| Formula | Functional | Remark | n-type barrier height [eV] |
|---|---|---|---|
| single-layer ZrS3/Hf(0001) interface | ML-r²SCAN+rVV10 with HSE06 band edges | this method failed a lab check | -0.02 |
| single-layer ZrS2/CoSi2(111) interface | ML-r²SCAN+rVV10 with HSE06 band edges | this method failed a lab check | 0.40 |
| single-layer GaSe/TiTe2 interface | ML-r²SCAN+rVV10 with HSE06 band edges | this method failed a lab check | 1.58 |
| single-layer phosphorene/TiS2 interface | ML-r²SCAN+rVV10 with HSE06 band edges | this method failed a lab check | 1.31 |
| monolayer MoTe2 on Rh(111) | ML-r²SCAN+rVV10 with HSE06 band edges | this method failed a lab check | 0.81 |
| single-layer SnSe/NiSi2(111) interface | ML-r²SCAN+rVV10 with HSE06 band edges | this method failed a lab check | 0.82 |
| single-layer GeSe/Zn(0001) interface | ML-r²SCAN+rVV10 with HSE06 band edges | this method failed a lab check | 0.81 |
| single-layer PtS2/Zn(0001) interface | ML-r²SCAN+rVV10 with HSE06 band edges | this method failed a lab check | 0.66 |
| single-layer SnSe2/TaC(100) interface | ML-r²SCAN+rVV10 with HSE06 band edges | this method failed a lab check | 0.02 |
| single-layer antimonene/Mg(0001) interface | ML-r²SCAN+rVV10 with HSE06 band edges | this method failed a lab check | 0.67 |
| single-layer ZrS3/Pd(100) interface | ML-r²SCAN+rVV10 with HSE06 band edges | this method failed a lab check | 0.46 |
| single-layer HfS2/Mg(0001) interface | ML-r²SCAN+rVV10 with HSE06 band edges | this method failed a lab check | 0.26 |
| single-layer PtTe2/W(100) interface | ML-r²SCAN+rVV10 with HSE06 band edges | this method failed a lab check | 1.22 |
| single-layer SnO/MoSi2(110) interface | ML-r²SCAN+rVV10 with HSE06 band edges | this method failed a lab check | 1.62 |
| single-layer BiOBr/As(0001) interface | ML-r²SCAN+rVV10 with HSE06 band edges | this method failed a lab check | -0.14 |
| monolayer ZrS3 on Ca2N | ML-r²SCAN+rVV10 with HSE06 band edges | this method failed a lab check | 0.19 |